Crystal & Symmetry & System & Method & Remark & Result \\
\hline
rhombohedral TiZrSc2YN5 & R3m, #160 & - & ML-r2SCAN & - & room-temperature resistivity 27.2 μΩ·cm \\
Li(O2)4 & R-3m & (10-11) surface & ML-r2SCAN & - & work function Φ 5.18 eV \\
Ga0.875In0.125As/Sn0.03125Ge0.96875 heterostructure, coherently strained to (001)-oriented GaAs & - & - & ML-HSE06 with spin–orbit coupling & this method failed a lab check & CBM of the second layer relative to the first layer 0.09 eV \\
film of Y3Cd on a-HfO2 & - & - & ML-r2SCAN & a learned potential made the glass; this method failed a lab check & effective work function 3.29 eV \\
trigonal Zn2SrBaO2Se2 & P3m1, #156 & F at the O position & ML-HSE06 & further charges may be stable & donor level (+/0) above Ev 3.06 eV \\
tetragonal AlPd4Ca2Sb3 & P-4m2, #115 & - & ML-r2SCAN & - & ħω_p 4.61 eV \\
SrThBeTlO5 & I4mm & - & ML-HSE06 & - & estimated energy gap 1.94 eV \\
β-AlGa0.75In0.25O3/β-Ga1.75In0.25O3 heterostructure, coherently strained to (010)-oriented β-Al1.25In0.5Ga0.25O3 & - & - & an ML model of a dielectric-dependent hybrid with spin–orbit coupling & this method failed a lab check & VBM of the first layer relative to the second layer -0.05 eV \\
Na4U3HfN8 & R-3m & - & ML-r2SCAN & - & formation energy -1.30 eV atom⁻¹ \\
Re(0001) coating on rock salt-type KCl(001) & - & - & ML-r2SCAN+rVV10 with HSE06 band edges & - & φBn 2.78 eV \\
monoclinic PuCoBaO5 & C2/c, #15 & - & ML-r2SCAN+U+rVV10 and HSE06 & - & static k value 16.4 \\
melt-quenched amorphous As-Se-Sb (29 at.% Se and 28 at.% Sb, balance As) & - & - & ML-r2SCAN+D3 & a learned potential made the glass & energy of formation 0.00 eV atom⁻¹ \\
triclinic Bi2La4O9 & P1, #1 & - & ML-r2SCAN & - & optical permittivity ε_opt 4.11 \\
V2B3–Ga2AsP(001) interface & - & - & ML-r2SCAN with HSE06 band edges & this method failed a lab check & φBn 1.03 eV \\
monoclinic CoCdSrN2 & C2/m, #12 & (11-1) surface & ML-r2SCAN & - & surface formation energy 0.68 J m⁻² \\
orthorhombic GaNa3H6 & Cmc21, #36 & - & ML-r2SCAN & - & mh* 2.06 m₀ \\
Ge0.84375Si0.15625/Si heterostructure, coherently strained to (001)-oriented Si0.59375Ge0.40625 & - & - & ML-HSE06 with spin–orbit coupling & this method failed a lab check & CBM of the second layer relative to the first layer -0.58 eV \\
Cu2BeO2 & I41/acd & neutral Cu vacancy, Cu-rich & ML-r2SCAN & - & defect formation energy 0.55 eV \\
beta-tungsten & - & dilute limit of Rh doping & ML-r2SCAN & - & ΔH_sol (elemental solute reference) -0.01 eV \\
amorphous Al66P34 oxide & - & - & ML-r2SCAN+rVV10 & a learned potential made the glass & formation energy E_f -2.92 eV atom⁻¹ \\
Ge0.90625Si0.09375/Ge0.5Si0.5 heterostructure, coherently strained to (001)-oriented Si0.75Ge0.25 & - & - & ML-HSE06 with spin–orbit coupling & this method failed a lab check & CBM of the second layer relative to the first layer -0.16 eV \\
monoclinic BaMnO4 (barium manganate) & P21/c, #14 & - & ML-r2SCAN+U & without LO-TO splitting & highest Γ-point phonon frequency 928 cm-1 \\
cubic WCaSr2O6 & Fm-3m, #225 & - & ML-r2SCAN & - & mh* 2.36 m₀ \\
(Ra,Zr)Ox-inserted amorphous SiO2/HfO2 at a cation dose of 10.9×10¹⁴ cm⁻² (50% Ra, 50% Zr) & - & - & ML-r2SCAN & a learned potential made the glass; this method failed a lab check; the HfO2 is largely crystalline & threshold voltage shift -0.739 V \\